Estimated by a model fitted to DFT

crystal	functional	W_sep [J/m2]
tetragonal magnesium silicon arsenide (110) on trigonal magnesium bromide (0001)	ML-estimated r2SCAN+rVV10	0.16